Rough figures, taken from calculations and perturbed at random.

The approximate r2SCAN result for the (+2/+1) thermodynamic transition level above the valence band edge of O vacancy in bixbyite In2O3 (Ia-3) is 1.11 eV.
The approximate HSE06 functional places the conduction band offset (In0.5Al0.5As relative to In0.5Ga0.5As) for the junction between the In0.5Al0.5As layer and the underlying (001)-oriented In0.5Ga0.5As at 0.61 eV.
In approximate HSE06, the E_mig along [0 0 1] associated with Hf-vacancy-assisted migration of Hf-site Mg in monoclinic HfO2 (hafnium dioxide) (P21/c, monoclinic, monoclinic, net charge -6) (remark: The guest and the vacancy have formal charges of one sign, so they may repel, and be kept together only by the definition) is about 2.00 eV.
Method: approximate r2SCAN; property: migration barrier ΔEm in all three dimensions (upper limit); structure: Ga_i diffusion in trigonal SiO2 (silicon(IV) oxide) (P3221, trigonal, α-quartz, singly positive); value: 1.3 eV.
Approximate HSE06 predicts the metastable (+1/0) thermodynamic transition level above the valence band edge for a missing S atom paired with an interstitial H atom in cubic zinc(II) sulfide to be about 3.01 eV.
For the free energy of grain boundary segregation of P in Ta at 450 K, approximate r2SCAN yields -2.03 eV.
With exchange and correlation described by approximate r2SCAN+rVV10 with HSE06 band edges, the valence band offset (PbBi2Te4 relative to phosphorene) for a vertical phosphorene/PbBi2Te4 heterostructure of monolayers (remark: this method failed a lab check: barrier for holes) is -0.8 eV.
In the case of the arsenic dopant replacing silicon at site 1 of atomic plane 2 (coordinated by 4 Si) at the interface between silicon and amorphous Ti0.50Si0.50, sample 14, the segregation energy relative to the bulk from approximate HSE06+SOC is -0.72 eV.
Property: binding energy Eb (positive = bound) for neutral pair from neutral constituents; system: a Hf atom occupying an In lattice site paired with a W atom occupying an In lattice site in bixbyite indium sesquioxide; approximate HSE06 value: -0.65 eV.
With the approximate PBE0 functional, the (+2/0) thermodynamic transition level above the valence band edge for a Ge atom occupying an Al lattice site paired with an interstitial H atom in alpha-aluminium oxide works out to 5.37 eV.
